Estimated by a model fitted to DFT

Formula; Functional; Remark; Work of separation W_sep [J m-2]
α-Al(110) on top of orthorhombic V₃B₄(110); ML-estimated r²SCAN+rVV10; -; 3.2
Fd-3m YRh2(100) on I4/mmm TiGa3(112); ML-estimated r²SCAN+rVV10; -; 3.5
orthorhombic CaH₂(011) on top of monoclinic Ba₂Bi₂O₅(10-1); ML-estimated r²SCAN+rVV10; -; 0.8
face-centered cubic Rh(110) on top of bct In(110); ML-estimated r²SCAN+rVV10; -; 3.5
rhombohedral Bi(0001) on top of orthorhombic CaAg(111); ML-estimated r²SCAN+rVV10; -; 0.9
cubic V₃Si(110) on top of scheelite ZrGeO₄(001); ML-estimated r²SCAN+rVV10; this method failed a lab check: work of separation; 2.6
B2 TbZn(100) on top of cubic CaO(100); ML-estimated r²SCAN+rVV10; this method failed a lab check: work of separation; 1.7
cubic Rb₂TeCl₆(111) on top of trigonal La₂O₂Se(0001); ML-estimated r²SCAN+rVV10; -; 0.5
Cu3Au-type NbIr₃(100) on top of hexagonal LiPd(0001); ML-estimated r²SCAN+rVV10; -; 4.1
P63/mcm Zr5Ge3(10-10) on Cmcm CaAg(001); ML-estimated r²SCAN+rVV10; -; 1.9
tetragonal Ti₂N(110) on top of cubic NiAl(110); ML-estimated r²SCAN+rVV10; -; 3.4
cubic YZn(111) on top of cubic Ir(111); ML-estimated r²SCAN+rVV10; -; 4.3